About these data: all values are estimated by a machine-learned model of the named method and are neither calculated nor measured. Some random noise has been added.

For the pairing energy (isolated neutral defects minus neutral pair, positive if bound) for a complex of substitutional Br on the C site and the Ti_C substitutional defect at nearest-neighbour separation in C (Fd-3m), the ML-HSE06 value is about 4.3 eV.
With exchange and correlation described by ML-HSE06, the neutral-state binding energy for crystalline InGaZnO4, with Ga and Zn ordered in rows containing the Se_O substitutional defect and the Ga monovacancy as nearest neighbours is 3.6 eV.
Applied to substitutional Ru on the Cd site and substitutional P on the Te site in adjacent positions in the CdTe lattice (remark: all defects neutral), ML-HSE06 gives the binding energy as about 1.68 eV.
In the ML-HSE06 description of zinc-blende GaP containing the Sr-on-Ga substitution and the Se-on-P substitution as nearest neighbours, the association energy (energy released on pairing, with all species neutral) is about 2.5 eV.
Going by ML-HSE06, the pair binding energy for the 1NN complex of one Re atom in place of a host Ti atom with a single F interstitial in anatase TiO2 (remark: all defects neutral) should be 1.8 eV.
Method: ML-HSE06; property: binding energy (drop in energy from two distant neutral defects to one neutral pair); structure: the nearest-neighbour configuration of one Li atom in an interstitial position and Si on the N sublattice in AlN; value: about 3.39 eV.
Within ML-HSE06, the binding energy (neutral pair relative to its separate neutral parts, positive if bound) for Bi substituting for P immediately neighbouring Ag substituting for In in zinc-blende InP comes to about 0.52 eV.
Within the ML-HSE06 approximation, the complex binding energy (sum of the two neutral formation energies minus that of the neutral pair) for the Sn_Ga substitutional defect and Mg at a site normally held by Ga on neighbouring sites in GaAs (F-43m) takes the value 2.10 eV.
ML-HSE06 predicts the pair binding strength (energy by which the neutral pair lies below its separate neutral constituents) for the first-neighbour pair formed by Ge substituting for Si and a single Ti interstitial in SiC (F-43m) to be 0.88 eV.
With ML-HSE06, the neutral-state binding energy for one La atom in place of a host Mg atom in the first coordination shell of the Cu interstitial in MgO is 0.4 eV.
The predicted binding energy (energy released when two neutral defects form a neutral pair) for C at a site normally held by As immediately neighbouring Cd substituting for Al in AlAs, using ML-HSE06, is 0.67 eV.
